orthorhombic Sr₃RuSb [Pnma] / ML-r²SCAN+rVV10 / lowest plasma frequency 1.08 eV
cubic CaLa₂S₄ [Fd3̄m], temperature: 300 K / ML-r²SCAN+rVV10 / frequency below which heat is carried (50%) 33.2 cm-1
cubic CdS(110) surface [F4̄3m], from the bulk band edges / ML-r²SCAN+rVV10 / electron affinity 4.79 eV
orthorhombic SrLuRbSe₃ [Cmcm] / ML-r²SCAN shifted to the HSE06 gap / direct absorption at 589 nm 0.0 per μm
monoclinic K₂BiScSe₄ [P2/m] / ML-r²SCAN shifted to the HSE06 gap + spin-orbit coupling / onset of direct absorption at 1 per μm 2.02 eV
MgTaAs [P4/nmm] / ML-r2SCAN / least unscreened plasma energy over polarisations 1.57 eV
monoclinic CsCaNaBr₄ [P2₁/m] / ML-r²SCAN+rVV10 / hole density of states mass 3.82 m_e
monoclinic FrAsP₂O₈ [P2₁] / ML-r²SCAN+U / mean phonon frequency 488 cm-1